Surrogate-model predictions

estimated r²SCAN+rVV10 gives P63/mmc PtSn(10-10) on Cmcm InPO4(010) (remark: this method failed a lab check: work of separation) a work of separation of 0.8 J/m^2.
estimated r²SCAN+rVV10 gives tetragonal copper gallium diselenide (110) covered by trigonal MgAl₂C₂(101̄1) a work of separation of 0.8 J/m^2.
estimated r²SCAN+rVV10 predicts that cubic yttrium oxide (110) covered by tetragonal tin(101) (remark: this method failed a lab check: work of separation) has a work of separation of 0.8 J/m^2.
estimated r²SCAN+rVV10 gives hexagonal chromium disilicide (101̄0) covered by B1 magnesium oxide (100) a work of separation of 1 J/m^2.
estimated r²SCAN+rVV10 predicts that trigonal Rb₂PtC₂(112̄0) covered by hexagonal tantalum disilicide (101̄1) (remark: this method failed a lab check: work of separation) has a work of separation of 1 J/m^2.
estimated r²SCAN+rVV10 gives tetragonal terbium phosphate (110) covered by tetragonal strontium hydride bromide (001) a work of separation of 0.4 J/m^2.
estimated r²SCAN+rVV10 gives tetragonal Nb₂₁S₈(110) covered by hexagonal cobalt(0001) a work of separation of 4 J/m^2.
estimated r²SCAN+rVV10 predicts that tetragonal HgCdTe₂(001) [zincblende (100)] covered by tetragonal iron(II) fluoride (001) has a work of separation of 0.5 J/m^2.
estimated r²SCAN+rVV10 gives cubic zinc selenide (111)B covered by hexagonal Pt₂Si₃(0001) (remark: this method failed a lab check: work of separation) a work of separation of 1.6 J/m^2.
estimated r²SCAN+rVV10 gives rhombohedral PdCoO₂(011̄5) covered by cubic YZn(100) a work of separation of 4.6 J/m^2.
estimated r²SCAN+rVV10 predicts that hexagonal niobium nitride (101̄0) covered by body-centered cubic niobium(100) has a work of separation of 3.8 J/m^2.
estimated r²SCAN+rVV10 gives cubic ruthenium monosilicide (100) covered by cubic boron arsenide (100) a work of separation of 3.3 J/m^2.
estimated r²SCAN+rVV10 predicts that tetragonal tellurium dioxide (100) covered by tetragonal NbRu(101) (remark: this method failed a lab check: work of separation) has a work of separation of 3.6 J/m^2.
estimated r²SCAN+rVV10 gives tetragonal copper zinc germanium selenide (001) covered by orthorhombic ZrPtGe(100) (remark: this method failed a lab check: work of separation) a work of separation of 2.7 J/m^2.
estimated r²SCAN+rVV10 gives 3C-Ag(100) covered by α-Co₂Si(101) a work of separation of 2.6 J/m^2.
estimated r²SCAN+rVV10 gives monoclinic lanthanum tantalate (100) covered by cubic aluminum phosphide (110) a work of separation of 1.4 J/m^2.